Machine-learning estimates for known or invented materials (not calculations):

[ML-DFT (r2SCAN)] copper gold boride CuAuB2 [Pmc2_1, No. 26]: plasma frequency = 4.15 eV
[ML-r2SCAN with HSE06 band edges] Ge(111) covered by CaAu5 (remark: this method failed a lab check): electron barrier = 0.55 eV
[ML-r2SCAN+rVV10] BL BiOI (remark: this method failed a lab check): work of separation = 0.270 J/m²
[ML-r2SCAN+rVV10] monoclinic CuNbO3(021)/cubic antiperovskite K3AuO(110), coincidence cell 2 (remark: this method failed a lab check): work of separation = 1.15 J/m²
[ML-DFT (r2SCAN)] W [Im-3m, No. 229], dilute Zr solute: heat of solution from its element = 0.12 eV
[ML-DFT (r2SCAN)] Mg3MnV16Zn3Ru [P4/mmm, No. 123]: shear modulus = 59 GPa
[ML-DFT (r2SCAN)] amorphous C55Si38B7 at 2.400 g/cm³ (remark: a learned potential made the glass): static dielectric constant = 11.7
[ML-DFT (r2SCAN)] ScB12 on ZnSe(001): interface energy = 1.48 J/m²
[ML-r2SCAN+rVV10 with HSE06 band edges] Zn5Te4S [Imm2, No. 44], S-site N, under the most favorable growth conditions for the defect (remark: further charges may be stable): formation energy with Fermi level in mid gap = 1.11 eV
[ML-DFT (r2SCAN)] KAgW2O6 [P4/mmm], (001) surface: surface energy = 0.94 J/m2
[ML-DFT (r2SCAN)] silicon-boron-hydrogen glass (28 at.% Si, 40 at.% B and 32 at.% H, mass density 1.751 g cm⁻³) (remark: a learned potential made the glass): static dielectric constant = 10.2
[ML-r2SCAN+rVV10 with HSE06 band edges] Zr(0001) on WO3(−101) (monoclinic tungsten trioxide structure): electron barrier = -0.01 eV
[ML-RPBE] WAs2Te2O10 [C2/c], (10-1) surface: adsorption energy of N by RPBE = 2.62 eV
[ML-r2SCAN+D3] amorphous Ge16Sb7Te77 (remark: a learned potential made the glass): predicted gap without tail states = 0.91 eV
[ML-DFT (r2SCAN)] amorphous Fe59Al29Zr12 (remark: a learned potential made the glass): density = 6.11 g/cm³
[ML-r2SCAN+U] Rb2VO(P2O7) [P2_12_12_1, No. 19], (110) facet, from the bulk band edges: ionization potential = 5.60 eV
[ML-r2SCAN+rVV10] strontium calcium phosphide SrCaP2 [P-62m, No. 189], (11-21) facet: ionization potential = 3.12 eV
[ML-DFT (r2SCAN)] zirconium platinum nitride Zr3PtN [Cmcm, No. 63]: predicted band gap = 0.00 eV
[ML-DFT (r2SCAN)] Fe2Pt9In intermetallic [P4/mmm, No. 123], Fe and Pt on each other's sites, charge: 0: energy to exchange two nearby atoms = 0.32 eV
[ML-r2SCAN+rVV10] Si0.87Ba0.13O1.87 glass (remark: a learned potential made the glass): formation energy = -3.03 eV/atom
[ML-r2SCAN+rVV10 with HSE06 band edges] TiAl(101)/LiCl(001) interface: electron barrier = 3.30 eV
[ML-r2SCAN+rVV10] single-layer GaSe/Ru(10-10): unrelaxed work of separation = 1.25 J/m²
[ML-DFT (r2SCAN)] hafnium zirconium oxide Hf3ZrO [Cm, No. 8]: plasma frequency = 2.42 eV
[ML-DFT (r2SCAN)] potassium rubidium bismuth fluoride K2RbBi3F18 [P-1, No. 2], (102) facet, from the bulk band edges: ionization potential = 10.12 eV
[ML-DFT (r2SCAN)] V12Fe15Cu14Ag6W3 [Pm-3m, No. 221]: shear modulus = 57 GPa
[ML-r2SCAN+rVV10] K4GeSe4 [P2_1, No. 4], at 300 kelvin: isotopically pure lattice thermal conductivity = 0.44 W/(m K)
[an ML model of a dielectric-dependent hybrid + spin-orbit coupling] interface of PbTiO3 with PbSn0.5Ti0.5O3 on a (001) PbSn0.5Ti0.5O3 substrate (remark: this method failed a lab check): electron barrier from the first layer into the second = 0.63 eV
[an ML model of the study of adsorption in HSE06 (starting from r2SCAN's structures)] Sc14Ge4P7Se12 [R-3m, No. 166], (10-14) facet: adsorption energy of Cl by HSE06 = -1.59 eV
[ML-hybrid DFT (HSE06)] Ba4Te3S [Pmn2_1, No. 31]: predicted band gap = 2.56 eV
[ML-DFT (r2SCAN)] indium niobium oxide InNb3O9 [C2/c, No. 15]: electronic permittivity by r2SCAN = 3.35
[ML-DFT (r2SCAN)] Ge0.87Ti0.13O2 glass (remark: a learned potential made the glass): formation energy = -2.21 eV/atom
[ML-r2SCAN+rVV10] SiTe2Se2 [Pca2_1, No. 29]: hole mass = 1.09 m_e